ML-r²SCAN and r²SCAN+rVV10 predicts that C12H10N2 (Pc) has a static dielectric constant κ of 3.82.
ML-r2SCAN gives TlGa₃As₄O₁₃ (Cmmm, No. 65) a static dielectric constant κ of 11.2.
ML-PBE0 gives B₂SiO₅ (Cc, No. 9) a static dielectric constant κ of 4.02.
ML-r²SCAN and r²SCAN+rVV10 gives AgDySe₂ (R-3m, No. 166) a static dielectric constant κ of 18.6.
ML-r²SCAN and HSE06 predicts that CuMg₂F₆ (P4₂/mnm, No. 136) has a static dielectric constant κ of 5.43.
ML-r2SCAN predicts that Tl₄GeO₄ (P4/mnc, No. 128) has a static dielectric constant κ of 22.8.
ML-r²SCANh predicts that ZnSiO₃ (R-3, No. 148) has a static dielectric constant κ of 12.0.
ML-r²SCAN and HSE06 gives Fr₂AgF₄ (Cmce, No. 64) a static dielectric constant κ of 7.6.
ML-r²SCAN+rVV10 and HSE06 gives Cs₂CuSe₂ (Cc, No. 9) a static dielectric constant κ of 7.9.
ML-r2SCAN gives Zn₃Mo₂O₉ (P2₁/m, No. 11) a static dielectric constant κ of 8.4.
ML-r²SCAN and r²SCAN+rVV10 gives Ba5CaTe6 (C2/m) a static dielectric constant κ of 11.8.
ML-r²SCAN+D4 gives Sr2ZrTiO6 (Fm-3m) a static dielectric constant κ of 99.
ML-r2SCAN gives Gd₂SeO₆ (P2₁/c, No. 14) a static dielectric constant κ of 14.1.
ML-r2SCAN gives Bi₁₂GeO₂₀ (I23, No. 197) a static dielectric constant κ of 44.7.
ML-r2SCAN predicts that BHfO₂N (Pnma, No. 62) has a static dielectric constant κ of 14.5.
ML-r²SCAN+U and HSE06 predicts that Ba₅CeCr₃O₁₄ (P2₁, No. 4) has a static dielectric constant κ of 20.7.
ML-r2SCAN predicts that Li2GeO3 (Cmc21) has a static dielectric constant κ of 6.39.
ML-r²SCAN, with HSE06's ε∞ predicts that Sr2GdNbO6 (P63/mmc) has a static dielectric constant κ of 34.3.
ML-r2SCAN predicts that Na5Lu4Ge4O16F (I-4) has a static dielectric constant κ of 11.8.
ML-r²SCAN+rVV10 predicts that Zn2InAlS5 (P31m) has a static dielectric constant κ of 10.3.
ML-r²SCAN and r²SCAN+rVV10 gives BaSiSe₃ (C2/m, No. 12) a static dielectric constant κ of 12.5.
ML-r²SCAN and r²SCAN+rVV10 predicts that Ba₂Fe₆O₁₁ (Pnnm, No. 58) has a static dielectric constant κ of 16.4.
ML-r2SCAN gives Na2Ga6AgAu3O12 (Amm2) a static dielectric constant κ of 10.9.
ML-r2SCAN gives ScGa₃O₆ (Pc, No. 7) a static dielectric constant κ of 17.9.
ML-r2SCAN predicts that Sr₂GaTaO₆ (P2₁/c, No. 14) has a static dielectric constant κ of 25.6.
ML-r2SCAN gives Gd2LuAg3S6 (R3m) a static dielectric constant κ of 14.9.
ML-PBE0 predicts that KVO₂(OH)₂ (P2₁2₁2₁, No. 19) has a static dielectric constant κ of 6.37.
ML-r2SCAN gives YMnO₂ (P6₃/mmc, No. 194) a static dielectric constant κ of 14.4.
ML-r²SCAN+U, with HSE06's ε∞ gives YBi₃O₆ (Im-3m, No. 229) a static dielectric constant κ of 43.3.
ML-r2SCAN gives InCrSe₃ (Cmc2₁, No. 36) a static dielectric constant κ of 13.3.
ML-r2SCAN gives KBa₁₅Sr₇GdAs₁₆ (P1, No. 1) a static dielectric constant κ of 20.3.
ML-PBEsol+U gives In2MgIrO6 (P21/c) a static dielectric constant κ of 19.9.